amorphous La–C–H (54 at.% La, 34 at.% C and 12 at.% H, density 1.983 g/cm³) / ML-r²SCAN+rVV10 (remark: a learned potential made the glass) / modulus of elasticity in tension: 42.8 GPa
amorphous Al0.68Hf0.23Ti0.09Ox / ML-r²SCAN+rVV10 (remark: a learned potential made the glass) / modulus of elasticity in tension: 155 GPa
amorphous Si-B-Al-O-N (cation ratio Si:B:Al = 48:35:17, N/(N+O) = 0.21) / ML-r²SCAN+rVV10 (remark: a learned potential made the glass) / modulus of elasticity in tension: 81 GPa
amorphous Cr–Ge–Se (9 at.% Cr, 9 at.% Ge and 82 at.% Se) / ML-r²SCAN+rVV10 (remark: a learned potential made the glass) / modulus of elasticity in tension: 14.8 GPa
amorphous NbTiOx (Nb:Ti = 82:18) / ML-r²SCAN+rVV10 (remark: a learned potential made the glass) / modulus of elasticity in tension: 73 GPa
amorphous Ge–Se–S (11 at.% Ge, 80 at.% Se and 9 at.% S) / ML-r²SCAN+rVV10 (remark: a learned potential made the glass) / modulus of elasticity in tension: 11.8 GPa
amorphous Ga–Te–Se (24 at.% Ga, 16 at.% Te and 60 at.% Se) / ML-r²SCAN+rVV10 (remark: a learned potential made the glass) / modulus of elasticity in tension: 22.6 GPa
amorphous La0.51Hf0.29Sr0.2Ox / ML-r²SCAN+rVV10 (remark: a learned potential made the glass) / modulus of elasticity in tension: 83 GPa
amorphous Mg0.6Zn0.31Si0.09Ox / ML-r²SCAN+rVV10 (remark: a learned potential made the glass) / modulus of elasticity in tension: 110 GPa
amorphous Ni51Al39Ta10 oxide / ML-r²SCAN+rVV10 (remark: a learned potential made the glass) / modulus of elasticity in tension: 125 GPa
amorphous Cu59Ba41 oxynitride with 38% N / ML-r²SCAN+rVV10 (remark: a learned potential made the glass) / modulus of elasticity in tension: 45.1 GPa
amorphous Bi0.74Sn0.21Al0.05Ox / ML-r²SCAN+rVV10 (remark: a learned potential made the glass) / modulus of elasticity in tension: 54 GPa
amorphous Ni83Si17 oxide / ML-r²SCAN+rVV10 (remark: a learned potential made the glass) / modulus of elasticity in tension: 98 GPa
amorphous Al0.74Ba0.26Ox / ML-r²SCAN+rVV10 (remark: a learned potential made the glass) / modulus of elasticity in tension: 83 GPa
amorphous Si62Zn38 oxide / ML-r²SCAN+rVV10 (remark: a learned potential made the glass) / modulus of elasticity in tension: 65 GPa
amorphous Al0.73Si0.19Y0.08Ox / ML-r²SCAN+rVV10 (remark: a learned potential made the glass) / modulus of elasticity in tension: 130 GPa
amorphous Si-Hf-O-N (cation ratio Si:Hf = 76:24, N/(N+O) = 0.1) / ML-r²SCAN+rVV10 (remark: a learned potential made the glass) / modulus of elasticity in tension: 86 GPa
amorphous Si67Ti14P12Zn7 oxide / ML-r²SCAN+rVV10 (remark: a learned potential made the glass) / modulus of elasticity in tension: 61 GPa
amorphous Si0.6Ta0.26In0.14Ox / ML-r²SCAN+rVV10 (remark: a learned potential made the glass) / modulus of elasticity in tension: 69 GPa
amorphous Si0.68B0.22La0.1Ox / ML-r²SCAN+rVV10 (remark: a learned potential made the glass) / modulus of elasticity in tension: 53 GPa
amorphous In0.54Ga0.24Zn0.11Ta0.11Ox / ML-r²SCAN+rVV10 (remark: a learned potential made the glass) / modulus of elasticity in tension: 107 GPa
amorphous La0.62Si0.32Al0.06Ox / ML-r²SCAN+rVV10 (remark: a learned potential made the glass) / modulus of elasticity in tension: 80 GPa
amorphous Y39Ga31Hf19W11 oxide / ML-r²SCAN+rVV10 (remark: a learned potential made the glass) / modulus of elasticity in tension: 106 GPa
amorphous Ga44Sb37Bi19 oxide / ML-r²SCAN+rVV10 (remark: a learned potential made the glass) / modulus of elasticity in tension: 82 GPa